| Formula | Theory | Remark | Formation energy [eV/atom] |
|---|---|---|---|
| melt-quenched amorphous (Ge0.65Ti0.35)O2 | ML-DFT-r2SCAN | a learned potential made the glass | -2.41 |
| melt-quenched amorphous germanium-silicon-arsenic-sulfur (21 at.% Ge, 8 at.% Si, 17 at.% As and 54 at.% S) | ML-r2SCAN+D3 | a learned potential made the glass | -0.26 |
| melt-quenched amorphous Si23Al16O42.7N18.3 | ML-DFT-r2SCAN | a learned potential made the glass | -2.35 |
| amorphous As73Ti23Ta4 oxide | ML-DFT-r2SCAN | a learned potential made the glass | -2.14 |
| amorphous Al36Sc35Si29 oxide | ML-DFT-r2SCAN | a learned potential made the glass | -3.25 |
| melt-quenched amorphous Si-Mg-O (cation ratio Si:Mg = 73:27) | ML-DFT-r2SCAN | a learned potential made the glass | -2.91 |
| amorphous Si81Al19 oxide | ML-DFT-r2SCAN | a learned potential made the glass | -2.93 |
| melt-quenched amorphous gallium-germanium-selenium (15 at.% Ga, 23 at.% Ge and 62 at.% Se) | ML-r2SCAN+D3 | a learned potential made the glass | -0.33 |